Surrogate-model predictions

Q: What does ML-estimated r²SCAN+rVV10 give for Pm-3m SrTiO3(110) on P63/mmc TlInS2(10-12)?
A: The interface separation energy is 0.88 J/m^2.

Task: estimate the ML-estimated r²SCAN+rVV10 result for Cu6Sn5(100) deposited on LiTl(100).
Answer: interface separation energy 1.51 J/m^2

Q: What does ML-estimated r²SCAN+rVV10 give for Yb(111) deposited on BaF2(111) (remark: this method failed a lab check: work of separation)?
A: The interface separation energy is 0.57 J/m^2.

Task: estimate the ML-estimated r²SCAN+rVV10 result for TiAlN2(110) [rock salt (100)] deposited on RbCl(100) (remark: this method failed a lab check: work of separation).
Answer: interface separation energy 0.36 J/m^2

Q: What does ML-estimated r²SCAN+rVV10 give for MoN(10-10) deposited on Mg3NF3(100) (remark: this method failed a lab check: work of separation)?
A: The interface separation energy is 1.8 J/m^2.

Q: What does ML-estimated r²SCAN+rVV10 give for Cu3Au(111) on GeO2(110) (rutile structure) (remark: this method failed a lab check: a work of adhesion's change between two substrates)?
A: The work of interfacial separation per unit area is 1.1 J/m^2.

Task: estimate the ML-estimated r²SCAN+rVV10 result for Nb21S8(110) deposited on Cu(100).
Answer: interface separation energy 3.44 J/m^2

Q: What does ML-estimated r²SCAN+rVV10 give for Pnma SrZnO2(001) on Fd-3m CoCr2O4(111)?
A: The interface separation energy is 1.76 J/m^2.

Q: What does ML-estimated r²SCAN+rVV10 give for Nb2B3(010) deposited on TaNi2(110)?
A: The interface separation energy is 4.37 J/m^2.

Q: What does ML-estimated r²SCAN+rVV10 give for K(100) deposited on BaHCl(001) (remark: this method failed a lab check: work of separation)?
A: The interface separation energy is 0.17 J/m^2.

Task: estimate the ML-estimated r²SCAN+rVV10 result for P63/mmc Pt2Si3(10-10) on Pm-3m CuAu3(100).
Answer: interface separation energy 2.55 J/m^2

Task: estimate the ML-estimated r²SCAN+rVV10 result for Fm-3m Co2MnGa(100) on Fd-3m LaRu2(111).
Answer: interface separation energy 3.38 J/m^2

Task: estimate the ML-estimated r²SCAN+rVV10 result for P21/m ZrTe3(001) on P4/mmm PdHg(110).
Answer: interface separation energy 0.9 J/m^2

Task: estimate the ML-estimated r²SCAN+rVV10 result for Cr5B3(001) deposited on GdTaO4(001) (remark: this method failed a lab check: work of separation).
Answer: interface separation energy 2.89 J/m^2

Q: What does ML-estimated r²SCAN+rVV10 give for TiO(201) deposited on PtIn2(111)?
A: The interface separation energy is 1.9 J/m^2.

Task: estimate the ML-estimated r²SCAN+rVV10 result for diamond-type C(001) covered by Ir(001) (remark: this method failed its lab check).
Answer: work of interfacial separation per unit area 4.08 J/m^2